These calculated values have been blurred a little, so none is exact

With approximate HSE06, we obtain for F on O's site next to Li on Mg's site in rock-salt MgO a binding energy at E_F = the conduction band's bottom of 0.91 eV. Calculations on a vacancy on the W site paired with a missing W atom in 2H-WSe2 (P63/mmc) with approximate HSE06 yield a binding energy (positive if they attract) (v_W(0) + v_W(0) → v_W–v_W(0)) of 2.91 eV. With approximate HSE06, we obtain for P on Si's site next to interstitial O in β-Si3N4 a charge-conserving binding energy for P_Si(+1) + O_i(0) → P_Si–O_i(+1) of -0.2 eV. Calculations on a complex of B at a C site and a P_Si substitution in zinc-blende SiC with approximate HSE06 yield a binding energy (positive if they attract) (Fermi level at the valence band's top) of 0.43 eV. Calculations on an As_Si substitution next to substitutional fluorine on the oxygen sublattice in α-quartz SiO2 with approximate HSE06 yield a binding energy with the Fermi level at mid-gap of 3.02 eV. Calculations on Mg at a site normally held by Ti paired with Mg substituting for Ti at nearest-neighbour distance in tetragonal SrTiO3 (I4/mcm) with approximate HSE06 (remark: sensitive to the host's soft mode; the perfect host can distort, which the reference lacks; the host may rearrange around Mg_Ti–Mg_Ti(-2); the host may rearrange around Mg_Ti(0)) yield a complex binding energy for total charge -2 of 0.05 eV. With approximate HSE06, we obtain for a La_Zr substitution paired with Y substituting for Zr in Hf0.5Zr0.5O2 in hafnia's polar orthorhombic form, with Hf and Zr in alternate (001) planes (remark: the host may rearrange around La_Zr–Y_Zr(+2); the host may rearrange around La_Zr(+2)) an energy lowering upon pairing, La_Zr(+2) + Y_Zr(0) → La_Zr–Y_Zr(+2) of 0.89 eV. With approximate HSE06, we obtain for the In_Zn-V_O pair in wurtzite ZnO a charge-conserving binding energy for In_Zn(+1) + v_O(0) → In_Zn–v_O(+1) of 0.13 eV. With approximate HSE06, we obtain for Mn on Ga's site next to Sc on Ga's site in wurtzite GaN a reaction energy gain for Mn_Ga(+1) + Sc_Ga(0) → Mn_Ga–Sc_Ga(+1) of 0.22 eV. Calculations on titanium replacing a hafnium atom next to interstitial nitrogen in monoclinic HfO2 (P21/c) with approximate HSE06 (remark: a lower state of Ti_Hf–N_i(-4) may be missing; Ti_Hf–N_i can rearrange into a lower defect; N_i(-3) can rearrange into a lower defect; the host may rearrange around N_i(-3); N_i can rearrange into a lower defect) yield a binding energy for Ti_Hf(-1) + N_i(-3) → Ti_Hf–N_i(-4) of -0.13 eV. With approximate HSE06, we obtain for aluminum substituting for zirconium next to substitutional tantalum on the zirconium sublattice in monoclinic ZrO2 a binding energy (attraction positive) for Al_Zr(0) + Ta_Zr(+1) → Al_Zr–Ta_Zr(+1) of -0.29 eV. Calculations on O on P's site next to a vacancy of P in zinc-blende InP with approximate HSE06 (remark: the host may rearrange around O_P–v_P(0)) yield a binding energy of the neutral pair of 1.74 eV. With approximate HSE06, we obtain for a vacancy of Hf next to a vacancy of O in HfSiO4 (I41/amd) (remark: v_Hf(-4) may not be converged) a binding energy (positive if they attract) (v_Hf(-4) + v_O(+1) → v_Hf–v_O(-3)) of 2.61 eV. With approximate HSE06, we obtain for a Cd vacancy next to a missing Te atom in zinc-blende CdTe a binding energy, neutral complex from neutral partners of 2.45 eV. With approximate HSE06, we obtain for the nearest-neighbour pair of Ga substituting for As and the Ga_As substitutional defect in zinc-blende GaAs (F-43m) a pair binding energy for a Fermi level at mid-gap of 0.76 eV. With approximate HSE06, we obtain for the first-neighbour pair formed by Si occupying one C site and a single Mg atom replacing C in diamond a binding energy (positive if they attract) (between neutral defects) of 2.1 eV. Calculations on one Hf atom in place of a host In atom paired with one Hf atom in place of a host In atom at nearest-neighbour distance in bixbyite In2O3 with approximate HSE06 yield a binding energy (positive if they attract) (Fermi level at mid-gap) of -0.68 eV. Calculations on a nearest-neighbor pair of Sn replacing a Si atom and S in place of one Si atom in silicon with approximate HSE06 yield a Fermi-level-dependent binding energy at mid-gap of 0.5 eV. Calculations on N on O's site next to Sb on Sn's site in rutile SnO2 with approximate HSE06 (remark: N_O–Sb_Sn(+6) may not be converged; the host may rearrange around N_O–Sb_Sn(+6); N_O(+5) can rearrange into a lower defect; N_O(+5) may not be converged; the host may rearrange around N_O(+5)) yield a binding energy (positive if they attract) (N_O(+5) + Sb_Sn(+1) → N_O–Sb_Sn(+6)) of -1.27 eV. Calculations on a nearest-neighbor pair of a V_Zn vacancy and the zinc vacancy in InGaZnO4 (P2/m) (an ordered alloy) with approximate HSE06 (remark: v_Zn–v_Zn(0) can rearrange into a lower defect; v_Zn–v_Zn can rearrange into a lower defect; the host may rearrange around v_Zn(+1); a lower state of v_Zn(+1) may be missing) yield a binding energy at E_F = the valence band's top of -0.62 eV. Calculations on Ca occupying one Al site with Cl occupying one O site as its nearest neighbour in sapphire (Al2O3) with approximate HSE06 yield a binding energy (positive if they attract) (Fermi level at mid-gap) of 0.98 eV.